Surrogate-model predictions

At the ML-estimated r²SCAN+rVV10 level, the TiB (210)/Ca$_2$PI (10$\bar{1}$4) interface (remark: this method failed a lab check: work of separation) shows a work of separation of 1.3 J/m². According to ML-estimated r²SCAN+rVV10, R-3m Bi(0001) on Fd-3m Si(100) (remark: this method failed a lab check: work of separation) has a work of separation of 0.9 J/m². According to ML-estimated r²SCAN+rVV10, the LiBr (110)/MnTiO$_3$ (01$\bar{1}$2) interface has a work of separation of 0.6 J/m². According to ML-estimated r²SCAN+rVV10, the SrPd$_5$ (0001)/SrF$_2$ (111) interface (remark: this method failed a lab check: work of separation) has a work of separation of 0.5 J/m². At the ML-estimated r²SCAN+rVV10 level, Fm-3m Ag(110) on Pm-3m HfRu(100) shows a work of separation of 3.1 J/m². At the ML-estimated r²SCAN+rVV10 level, the Rb$_2$HgO$_2$ (001)/ZnGa$_2$O$_4$ (100) interface shows a work of separation of 0.9 J/m². According to ML-estimated r²SCAN+rVV10, the Fe (110)/LiNbO$_3$ (11$\bar{2}$0) interface (remark: this method failed a lab check: work of separation) has a work of separation of 2.1 J/m². At the ML-estimated r²SCAN+rVV10 level, the Cu$_3$Au (111)/AlSb (100) interface (remark: this method failed a lab check: work of separation) shows a work of separation of 1.6 J/m². At the ML-estimated r²SCAN+rVV10 level, the Ru$_5$Si$_3$ (010)/Sb (01$\bar{1}$5) interface shows a work of separation of 2.3 J/m². According to ML-estimated r²SCAN+rVV10, Cr (110) in contact with anti-anatase-structured Mo$_2$N (001) (remark: this method has passed no lab check, and failed one on pairs that react) has a work of separation of 4 J/m². At the ML-estimated r²SCAN+rVV10 level, the ZrH$_2$ (101)/Pb (100) interface shows a work of separation of 1.3 J/m². According to ML-estimated r²SCAN+rVV10, C2/m Ga4GeO8(001) on Fdd2 Sr3As4(110) has a work of separation of 1.2 J/m².